V3Ir on amorphous SiO2
functional: ML-DFT (r2SCAN)
remark: a learned potential made the glass
unrelaxed work of separation: 1.99 J/m²

Ni2PtSn (Fm-3m)
functional: ML-DFT (r2SCAN)
bulk modulus: 195 GPa

Bi(0001) on Ti-ended Ti5Si3(0001) (Mn5Si3 structure)
functional: ML-r2SCAN+rVV10
remark: this method failed a lab check
work of separation: 1.72 J/m²

SrCaCr$_{2}$O$_{8}$ (P-3m1)
functional: ML-DFT (r2SCAN)
electronic permittivity: 3.15

ZnTh6S4 (Cmcm)
functional: ML-r2SCAN+rVV10
shear modulus: 39.0 GPa

Mo$_{2}$C(010) [Pbcn] on top of KF(100) [Fm-3m]
functional: ML-r2SCAN+rVV10 with HSE06 band edges
remark: this method failed a lab check
electron barrier: 1.68 eV

amorphous Tm0.7Ba0.3O1.35 on monolayer WS2
functional: ML-r2SCAN with hybrid band edges
remark: a learned potential made the glass; this method failed a lab check; 4f levels left out
electron barrier: 3.16 eV

Ru (P63/mmc), dilute Ti solute
functional: ML-DFT (r2SCAN)
heat of solution from its element: -1.09 eV

sinnerite (Cu$_{6}$As$_{4}$S$_{9}$), Ir incorporated on the S sublattice (IrS)
functional: ML-r2SCAN with HSE06 band edges
remark: further charges may be stable
transition level above valence band (0/-1): 0.25 eV

YCr7C8TaAs7O48 (Cmm2)
functional: ML-r2SCAN+U
shear modulus: 66 GPa

LiCd$_{2}$InTe$_{3}$S (Pca2$_{1}$)
functional: ML-r2SCAN+rVV10 and PBEsol+U
electronic permittivity: 7.19

ThMg$_{4}$In$_{4}$SbPd$_{2}$ (I4/mmm)
functional: ML-DFT (r2SCAN)
energy of formation: -0.49 eV/atom